Estimates for ideal, clean interfaces

Fd-3m ZrMo2(111) on Pm-3m PbTiO3(100) by ML-estimated r²SCAN+rVV10 (remark: this method failed a lab check: work of separation) → separation work 2.89 J m⁻²
Pm-3m TbHg(110) on Pm-3m SrMnO3(110) by ML-estimated r²SCAN+rVV10 (remark: this method failed a lab check: work of separation) → separation work 2.97 J m⁻²
film of HoTl (110) on Y3Ge5 (010) by ML-estimated r²SCAN+rVV10 → separation work 1.81 J m⁻²
SrF2 (111)/Al (001) interface by ML-estimated r²SCAN+rVV10 (remark: this method failed a lab check: a work of adhesion's change between two substrates) → ideal work of separation (W_sep) 0.35 J m⁻²
film of Cr (110) on Y3TaO7 (110) by ML-estimated r²SCAN+rVV10 (remark: this method failed a lab check: work of separation) → separation work 2.04 J m⁻²
film of cubic ZrO2 (111) on BP (111)A by ML-estimated r²SCAN+rVV10 → separation work 1.6 J m⁻²
film of Co2MnSi (110) on TlCl (100) by ML-estimated r²SCAN+rVV10 (remark: this method failed a lab check: work of separation) → separation work 0.56 J m⁻²
film of NbRu (101) on AlSb (100) by ML-estimated r²SCAN+rVV10 (remark: this method failed a lab check: work of separation) → separation work 2.57 J m⁻²
I4/mmm Ba2PbO4(001) on Ibam Ba2ZnAs2(010) by ML-estimated r²SCAN+rVV10 → separation work 0.68 J m⁻²
Fm-3m Au(110) on R-3m Ba3Nb2O8(0001) by ML-estimated r²SCAN+rVV10 (remark: this method failed a lab check: work of separation) → separation work 0.5 J m⁻²
P63/mmc Hf(10-11) on Fm-3m ZrN(100) by ML-estimated r²SCAN+rVV10 → separation work 3.15 J m⁻²
Pm-3m HfIr3(111) on Pa-3 PdSb2(100) by ML-estimated r²SCAN+rVV10 → separation work 2.54 J m⁻²